Neither calculated nor measured, every value below is a machine-learned model's estimate of what the named method would find. Some random noise has been added.

The ML-predicted HSE06 number for the neutral-state binding energy of the nearest-neighbour pair of a single Sb atom replacing P and the B_i defect in zinc-blende InP is about -0.1 eV.
For Y2O3 (Ia-3) with one Co atom in place of a host Y atom sitting right next to Sc at an interstitial site, the pair binding energy (energy of the isolated neutral defects minus that of the neutral pair) at the ML-predicted HSE06 level of theory is 4.43 eV.
What does ML-predicted HSE06 give for the pair dissociation energy (energy needed to split the neutral pair into isolated neutral defects) of a single Al vacancy adjacent to a single Ta atom replacing Al in rhombohedral LaAlO3? about 5.29 eV.
The ML-predicted HSE06 functional places the pairwise binding energy for the 1NN complex of La at a site normally held by W with the Ta adatom in monolayer WSe2 (remark: all defects neutral) at 1.55 eV.
According to ML-predicted HSE06, the binding energy (cost of moving the two defects far apart, all species neutral) for a pair of adjacent defects in In0.5Ga0.5As, with In and Ga in alternate (001) planes (the real alloy is mostly random) comprising Sc substituting for Ga and interstitial N equals 1.40 eV.
Next is a pair of adjacent defects in ZrSiO4 comprising interstitial B and a single Nb interstitial, where ML-predicted HSE06 puts the complex binding energy (sum of the two neutral formation energies minus that of the neutral pair) at about 1.5 eV.
Checked the ML-predicted HSE06 pair binding energy (energy of the isolated neutral defects minus that of the neutral pair) for the Ge_Zn substitutional defect paired with one Sb atom in place of a host O atom at nearest-neighbour distance in wurtzite ZnO and got 1.87 eV.
We consider the first-neighbour pair formed by a single S atom replacing O and one Ag atom in place of a host Al atom in rhombohedral LaAlO3, for which the ML-predicted HSE06 binding energy (energy released when two neutral defects form a neutral pair) is 0.71 eV.
Within ML-predicted HSE06, the neutral-state binding energy for the nearest-neighbour configuration of the Si_S substitutional defect and one Si atom in place of a host W atom in bulk 2H-WS2 comes to about 1.5 eV.
The ML-predicted HSE06 prediction for the defect binding energy (pair and separate parts all uncharged, positive means bound) of a defect pair in orthorhombic Si2N2O with the N vacancy next to a single Zr atom replacing Si is about 2.27 eV.
In the case of a complex of the Ag_i defect and a single Cu interstitial at nearest-neighbour separation in BN (F-43m), the neutral-pair binding energy from ML-predicted HSE06 is about 2.31 eV.
